| Compound | Theory | Remark | Mean coordination number |
|---|---|---|---|
| amorphous Ge44S27Se29 | ML-r2SCAN+rVV10 | a learned potential made the glass | 2.8 |
| non-crystalline Ge0.32Te0.52Se0.16 | ML-r2SCAN+rVV10 | a learned potential made the glass | 2.7 |